CdGa2B2Pd2Se10 (space group P-1), at 300 K
functional: ML-r2SCAN+rVV10
heat-capacity-weighted phonon–phonon linewidth in per cent of frequency: 1.90

rhombohedral Ba3Y4O9 (space group R3)
functional: ML-r2SCAN
αel: 32.1 Å³ per formula unit

Mg2TaN3 (space group Cmc21)
functional: ML-r2SCAN
absolute value of the hydrostatic piezoelectric charge coefficient: 10.08 pC/N

tetragonal K4RbF5 (space group I4/m)
functional: ML-r2SCAN
predicted smallest valence-to-conduction band separation at the same k-point: 6.94 eV